Surrogate-model predictions

surrogate r2SCAN+rVV10 predicts that F-43m ScPdSb (110) covered by P-43m Cu3NbS4 (110) has a work of separation of 1.38 J/m².

surrogate r2SCAN+rVV10 gives Fm-3m Ba2MgWO6 (100) covered by Fm-3m Pd (110) (remark: this method failed a lab check: work of separation) a work of separation of 1.61 J/m².

surrogate r2SCAN+rVV10 predicts that R32 Ni3S2(10-11) on Pm-3m SrTl(100) has a work of separation of 2.12 J/m².

surrogate r2SCAN+rVV10 predicts that Im-3m W(111) on Cmcm NiB(010) has a work of separation of 4.09 J/m².

surrogate r2SCAN+rVV10 gives P63/mmc Zr3Al3C5 (0001) covered by P63/mmc ZrNi3 (0001) a work of separation of 3.15 J/m².

surrogate r2SCAN+rVV10 gives I41md TaAs(001) on Im-3m Li(100) a work of separation of 1.45 J/m².

surrogate r2SCAN+rVV10 gives P63/mcm Ti5Si3(10-10) on Pm-3m YAg(100) a work of separation of 2.94 J/m².

surrogate r2SCAN+rVV10 predicts that I-43d Y2C3 (110) covered by Pa-3 PdAs2 (110) has a work of separation of 2.38 J/m².

surrogate r2SCAN+rVV10 gives I4/mcm Ta5Ge3(110) on Pnnm CuSe2(010) a work of separation of 3.29 J/m².

surrogate r2SCAN+rVV10 predicts that Pm-3m TbZn (100) covered by I4/mcm Ir3Si (001) has a work of separation of 5.03 J/m².

surrogate r2SCAN+rVV10 gives Cmcm HfGe2(001) on P-3m1 Tm2O2S(01-11) (remark: this method failed a lab check: work of separation) a work of separation of 1.75 J/m².

surrogate r2SCAN+rVV10 predicts that P213 CoSi (100) covered by P4/mbm Mo3B2 (201) has a work of separation of 3.8 J/m².

surrogate r2SCAN+rVV10 predicts that I4/mmm In (001) covered by Fm-3m NdSb (100) has a work of separation of 1.03 J/m².

surrogate r2SCAN+rVV10 gives P6422 TaSi2(10-11) on Pnma Ni2Si(001) a work of separation of 3.65 J/m².

surrogate r2SCAN+rVV10 gives P213 PtAl (110) covered by Pm-3m BaNbO3 (110) a work of separation of 1.64 J/m².

surrogate r2SCAN+rVV10 gives P-1 HfZrO4 (001) [baddeleyite (001)] covered by Fd-3m LuIr2 (100) (remark: this method failed a lab check: work of separation) a work of separation of 2.46 J/m².